ML estimates for materials that may not exist

ML-HSE06 gives HgTaS<sub>2</sub> (space group P6<sub>3</sub>/mmc) an estimated energy band gap of 0.00 eV.
ML-HSE06 predicts that In<sub>3</sub>Ga<sub>9</sub>Bi<sub>4</sub>S<sub>16</sub> (space group P4/mmm) has an estimated energy band gap of 0.99 eV.
ML-DD-r2SCANH with spin-orbit coupling predicts that Pb<sub>2</sub>CdSe<sub>3</sub> (space group P-3m1) has an estimated energy band gap of 0.58 eV.
ML-HSE06 gives CaNiF<sub>4</sub> (space group Cmc2<sub>1</sub>) an estimated energy band gap of 6.37 eV.
ML-HSE06 predicts that Sr2AsBr (space group I-42d) has an estimated energy band gap of 2.08 eV.
ML-HSE06 gives KCaSb (space group F-43m) an estimated energy band gap of 2.28 eV.
ML-HSE06 gives Ca<sub>3</sub>LaGaSb<sub>4</sub> (space group R3c) an estimated energy band gap of 0.15 eV.
ML-PBE0 gives BaHf<sub>15</sub>O<sub>31</sub> (space group P1) an estimated energy band gap of 6.50 eV.
ML-HSE06 predicts that Ba<sub>6</sub>Zr<sub>2</sub>O (space group P2<sub>1</sub>/c) has an estimated energy band gap of 0.00 eV.
ML-HSE06 gives Ba2Mn4Co3Si2 (space group P212121) an estimated energy band gap of 0.00 eV.
ML-HSE06 predicts that Ir2WO6 (space group P42/mnm) has an estimated energy band gap of 0.95 eV.
ML-HSE06 predicts that CsCe<sub>24</sub>O<sub>48</sub> (space group C2/m) has an estimated energy band gap of 0.16 eV.
ML-HSE06 gives LaPd<sub>7</sub>O<sub>12</sub> (space group Im-3) an estimated energy band gap of 0.00 eV.
ML-HSE06 gives Ca<sub>5</sub>O(PO<sub>4</sub>)<sub>3</sub> (space group P6<sub>3</sub>/m) an estimated energy band gap of 3.45 eV.
ML-HSE06 predicts that Ac2AuN (space group R-3m) has an estimated energy band gap of 0.00 eV.
ML-HSE06 predicts that Rb3Na9I4O4 (space group P1) has an estimated energy band gap of 3.10 eV.
ML-HSE06 gives NaCaSbTe<sub>3</sub> (space group Cm) an estimated energy band gap of 1.24 eV.
ML-HSE06 gives Re<sub>3</sub>WCl<sub>11</sub>F (space group P6<sub>3</sub>/mmc) an estimated energy band gap of 1.80 eV.
ML-DD-r2SCANH with spin-orbit coupling predicts that Hg<sub>3</sub>S<sub>2</sub>I<sub>2</sub> (space group Cmm2) has an estimated energy band gap of 2.46 eV.
ML-HSE06 predicts that KH3Se2O6 (space group P2) has an estimated energy band gap of 5.82 eV.
ML-HSE06 gives AgCo<sub>2</sub>Te<sub>4</sub> (space group Fd-3m) an estimated energy band gap of 0.00 eV.
ML-HSE06 gives Rb3Mg2US6 (space group C2/m) an estimated energy band gap of 2.91 eV.
ML-HSE06 gives Eu<sub>3</sub>CaCr<sub>8</sub>(SeO<sub>3</sub>)<sub>16</sub> (space group P1) an estimated energy band gap of 0.43 eV.
ML-HSE06 predicts that Co<sub>2</sub>ZrSe<sub>4</sub> (space group Fd-3m) has an estimated energy band gap of 1.31 eV.